Machine-learning estimates, not calculations

crystal; functional; remark; work of separation [J m⁻²]
Cmc21 WP2(111) on P63/mmc Pt2Si3(10-10); estimated r²SCAN+rVV10; -; 2.22
Pt (100)/Pr2O2Te (103); estimated r²SCAN+rVV10; this method failed a lab check: work of separation; 2.09
NbIr3 (110)/SrTiO3 (110); estimated r²SCAN+rVV10; this method failed a lab check: work of separation; 2.39
Ni3N (0001)/β-W (111); estimated r²SCAN+rVV10; -; 5.45
MoP2 (010)/CoPt (001); estimated r²SCAN+rVV10; -; 3.68
ZrRh3 (100)/Hf5Ge3 (10-10); estimated r²SCAN+rVV10; -; 5.47
WSi2 (101)/As2O5 (110); estimated r²SCAN+rVV10; this method failed a lab check: work of separation; 2.9
Cmc21 WP2(021) on P63/mmc Ta4AlC3(0001); estimated r²SCAN+rVV10; -; 3.57
LiI (100)/cubic CdSe (100); estimated r²SCAN+rVV10; -; 0.51
P6/mmm FeSn(0001) on Fm-3m Co2MnSi(111); estimated r²SCAN+rVV10; -; 4.23
NiGe (011)/SrUO4 (01-12); estimated r²SCAN+rVV10; this method failed a lab check: work of separation; 1.17
ScN (100)/RbAu (110); estimated r²SCAN+rVV10; -; 0.57
Mo5Si3 (101)/Ta4AlC3 (0001); estimated r²SCAN+rVV10; -; 4.63
hexagonal NbN (10-12)/ZnSe (110); estimated r²SCAN+rVV10; this method failed a lab check: work of separation; 2.31
YSe (100)/PdSi (011); estimated r²SCAN+rVV10; -; 1.79
Cu2CdSnTe4 (001)/Ba5Sb4 (201); estimated r²SCAN+rVV10; -; 0.96
PtF4 (110)/PdF4 (110); estimated r²SCAN+rVV10; -; 1.61
I-42d CuAlS2(101) on P-3m1 HfS2(0001); estimated r²SCAN+rVV10; -; 0.25
Zn (0001)/InSb (100); estimated r²SCAN+rVV10; this method failed a lab check: work of separation; 0.78
MnBi (10-10)/LaGa2 (10-12); estimated r²SCAN+rVV10; -; 1.51
Pt (111)/YH2 (110); estimated r²SCAN+rVV10; -; 3.09
SnO2 (101)/As2SO6 (001); estimated r²SCAN+rVV10; -; 0.66
NbB (010)/NbP (103); estimated r²SCAN+rVV10; -; 4.54
TbMg (100)/LiCl (100); estimated r²SCAN+rVV10; this method failed a lab check: work of separation; 0.63